Bi2CaO4 (space group P4/ncc)
functional: ML-r²SCANh
crystal density: 7.00 g cm⁻³

cubic Ag₂TlAlF₆ (space group Fm-3m)
functional: ML-HSE06
electronic zero-frequency reflectivity R(0): 0.0607